Surrogate-model predictions

- monoclinic HfO2, interstitial H with Zr on the Hf sublattice as its nearest neighbour: ML-predicted HSE06 neutral-state association energy 0.21 eV